# Neural-network predictions for real and hypothetical materials

Formula, Theory, Remark, Work of separation [J/m^2]
AgMg(110)/MgTiO3(0001), ML-r²SCAN+rVV10, this method failed a lab check, 1.24